Estimates for ideal, clean interfaces

formula	method	remark	result
Pnma Co2Si(001) on P63/mmc Cr2AlC(0001)	ML-estimated r2SCAN+rVV10	-	separation work 5.03 J/m²
orthorhombic ZnGeN2(010) with a tetragonal Pd4Se(100) overlayer	ML-estimated r2SCAN+rVV10	this method failed a lab check: work of separation	separation work 2.59 J/m²
hexagonal Ta4AlC3(0001) with a cubic YPt2(100) overlayer	ML-estimated r2SCAN+rVV10	-	separation work 4.12 J/m²
Fm-3m BaSe(100) on Pnnm CaCl2(100)	ML-estimated r2SCAN+rVV10	-	separation work 0.22 J/m²
cubic LiAlSi(100) with an orthorhombic ZrSi(010) overlayer	ML-estimated r2SCAN+rVV10	this method failed a lab check: work of separation	separation work 2.24 J/m²
cubic MgAg(110) with a cubic NdSe(100) overlayer	ML-estimated r2SCAN+rVV10	-	separation work 1.08 J/m²
I4/mcm Ta5Si3(211) on Fd-3m MgCu2(100)	ML-estimated r2SCAN+rVV10	-	separation work 3.26 J/m²
orthorhombic ZrGeTe4(010) with an orthorhombic Y3Ge4(001) overlayer	ML-estimated r2SCAN+rVV10	this method failed a lab check: work of separation	separation work 1.07 J/m²
orthorhombic MgSiN2(010) with an orthorhombic Ni2Si(100) overlayer	ML-estimated r2SCAN+rVV10	this method failed a lab check: work of separation	separation work 2.37 J/m²
P6222 NbSi2(0001) on Im-3m Na(110)	ML-estimated r2SCAN+rVV10	-	separation work 1.14 J/m²
cubic ScNiBi(100) with a rhombohedral KPrS2(10-14) overlayer	ML-estimated r2SCAN+rVV10	-	separation work 1.18 J/m²
AgMg(110) on TaN-ended Ta2N(−12−11) (ε-Fe2N structure)	ML-estimated r2SCAN+rVV10	this method has passed no lab check, and failed one on pairs that react	ideal work of separation (W_sep) 2.31 J/m²
I4/mmm MoSi2(110) on P63/mmc Nb2GaC(0001)	ML-estimated r2SCAN+rVV10	-	separation work 4.91 J/m²
hexagonal NbN(10-11) with a cubic VTc(111) overlayer	ML-estimated r2SCAN+rVV10	-	separation work 4.77 J/m²
tetragonal MgF2(101) with a cubic LaPt2(111) overlayer	ML-estimated r2SCAN+rVV10	this method failed a lab check: work of separation	separation work 1.08 J/m²
Pm-3m Po(100) on P21/c LaVO4(001)	ML-estimated r2SCAN+rVV10	this method failed a lab check: work of separation	separation work 0.39 J/m²